Crystal & Space group & System & Theory & Remark & Charge-state transition level (0/−) referenced to the VBM [eV] \\
\hline
Cs2ReTeCl3O6 & Cm, No. 8 & rhodium replacing chlorine & ML-r²SCAN with HSE06 band edges & further charges may be stable & 2.48 \\